* fcc Pd, dilute Mo solute: ML-r2SCAN heat of solution with respect to the pure elemental solute -0.71 eV